- Al2SnSe4 [Cccm], (001) surface: ML-r2SCAN IP 5.78 eV
- MgSc3Pd4 [I4/mmm]: ML-r2SCAN estimated bandgap 0.00 eV
- AlN(10$\bar{1}$0)–ScRh$_3$ interface: ML-r2SCAN specific interface energy γ$_i$ 1.62 J m-2
- Nb$_3$Ga$_2$FeO$_{12}$ [Imma, no. 74]: ML-PBEsol static ε$_r$ 60.5
- Y$_2$Po$_2$O$_7$ [Fd$\bar{3}$m, no. 227]: ML-r2SCAN high-frequency dielectric constant 5.73
- Mg$_2$SnGa$_9$ [P4/mmm, no. 123]: ML-r2SCAN ΔE$_f$ 0.05 eV per atom
- AgAlZrS$_4$(001) slab [Imma, no. 74]: ML-RPBE ΔE_H (RPBE) 0.29 eV
- Sb(0001) bonded to MoO$_3$(100): ML-r2SCAN+rVV10 with HSE06 band edges n-type barrier height 0.42 eV